Estimates, from a fitted model

Each compound, then its ML-estimated direct gap E_g^d [eV]
R-3 Mg2NbBiO6: 3.92
Al1.02In1.96Ga1.02P3.96Si0.04: 2.37
I23 Eu25FeS39: 1.18
EuBS3: 1.54
Ga2NiSe4: 1.17
K3(Ag4Se3)2: 0.96
Sm3GeS6Cl: 2.99
KRbTe: 3.10